VH2 in contact with Si(001); ML-r2SCAN with HSE06 band edges (remark: this method failed a lab check); electron barrier 0.39 eV
TaCo4Zn3 in I4/mmm; ML-r2SCAN; plasma frequency 2.79 eV